Estimates, from a fitted model

# ML-estimated Poisson's ratio; ML-estimated Vickers hardness [GPa]
Al2 N3 Ni2 Pr3, 0.27 8.0
AlMo5C2, 0.29 7.1
Ca7 Fe3, 0.29 1.10
Mg2NbI9, 0.25 1.13
In3SbH6O, 0.29 1.71
Os5 Ti4 V1, 0.27 10.8
PPt5, 0.40 3.21
Ce2Ni3Te6, 0.28 2.52
cubic As1 C1 Tb1 Ti1 (Fm-3m), 0.25 7.4
Xe0.25Ca0.75, 0.28 0.69
Bi2Hf0.5Ti0.5S5, 0.25 1.58
In0.96Ga0.04N0.94, 0.31 8.3
C4 Hf4 N1 Nb1, 0.19 25.8
C4 Mn1 P1 Ti6, 0.21 12.2